Estimates for ideal, clean interfaces

{"compound": "cubic lead selenide (100)/tetragonal Ba₃TiS₅(001) stack", "method": "ML-estimated r²SCAN+rVV10", "separation work [J/m^2]": 0.67}
{"compound": "tetragonal molybdenum monoboride (001)/cubic cesium hexachloroplatinate (100) stack", "method": "ML-estimated r²SCAN+rVV10", "remark": "this method failed a lab check: work of separation", "separation work [J/m^2]": 0.24}
{"compound": "Pm-3m NbO(110) on Cmcm NbB(001)", "method": "ML-estimated r²SCAN+rVV10", "separation work [J/m^2]": 3.36}
{"compound": "monoclinic molybdenum ditelluride (001)/cubic protactinium nitride (111) stack", "method": "ML-estimated r²SCAN+rVV10", "separation work [J/m^2]": 2.21}
{"compound": "hexagonal vanadium aluminum carbide (0001)/tetragonal cobalt distannide (101) stack", "method": "ML-estimated r²SCAN+rVV10", "separation work [J/m^2]": 3.5}
{"compound": "Cmcm LaRh(010) on I4/mcm Ba3TiS5(001)", "method": "ML-estimated r²SCAN+rVV10", "remark": "this method failed a lab check: work of separation", "separation work [J/m^2]": 0.77}
{"compound": "orthorhombic Ru₄Si₃(001)/tetragonal OsAl₂(001) stack", "method": "ML-estimated r²SCAN+rVV10", "remark": "this method failed a lab check: work of separation", "separation work [J/m^2]": 3.26}
{"compound": "cubic ruthenium disulfide (100)/orthorhombic RuGa₂(001) stack", "method": "ML-estimated r²SCAN+rVV10", "separation work [J/m^2]": 1.91}